Approximate values: calculated results with some random noise added.

What does approximate HSE06 give for the binding energy of the complex (neutral pair from neutral constituents, positive means attraction) of Si incorporated on the Al sublattice next to Ca incorporated on the La sublattice in rhombohedral perovskite AlLaO3? about 5.57 eV.
At the approximate HSE06 level, the binding energy of the complex (neutral pair from neutral constituents, positive means attraction) for Mg incorporated on the Ga sublattice next to C incorporated on the O sublattice in β-Ga2O3 is about 1.3 eV.
In approximate HSE06, the binding energy of the complex (neutral pair from neutral constituents, positive means attraction) associated with a substitutional C dopant next to a substitutional As dopant in Ge is 0.36 eV.
Approximate HSE06 binding energy of the complex (neutral pair from neutral constituents, positive means attraction) for the O self-interstitial next to Hf incorporated on the Ga sublattice in β-Ga2O3: about 1.9 eV.
Note on C incorporated on the Si sublattice next to As incorporated on the Si sublattice in zinc-blende Si0.5Ge0.5 (long-range-ordered alloy) (remark: C_Si(0) can rearrange into a lower defect): binding energy of the complex (neutral pair from neutral constituents, positive means attraction) with approximate HSE06 is about 0.21 eV.
The table lists the approximate HSE06 binding energy of the complex (neutral pair from neutral constituents, positive means attraction) for the O vacancy next to Y incorporated on the Hf sublattice in ferroelectric orthorhombic HfO2 as 3.7 eV.
Approximate HSE06 binding energy of the complex (neutral pair from neutral constituents, positive means attraction) for P incorporated on the Si sublattice next to Ge incorporated on the Si sublattice in β-N4Si3 (P63/m): 0.7 eV.
The predicted binding energy of the complex (neutral pair from neutral constituents, positive means attraction) for N incorporated on the Se sublattice next to Al incorporated on the Zn sublattice in SeZn, using approximate HSE06, is 2.7 eV.
